Estimates for ideal, clean interfaces

We ran estimated r²SCAN+rVV10 on face-centered cubic Au (111) grown on Mn5Si3-type Ti$_5$Si$_3$ (0001) and found that its W$_{sep}$ is 3.3 J m-2. When Rh (111) on a B-terminated YB$_2$ (0001) substrate is calculated with estimated r²SCAN+rVV10 (remark: this method has passed no lab check, and failed one on pairs that react), the W$_{sep}$ is 5.9 J m-2.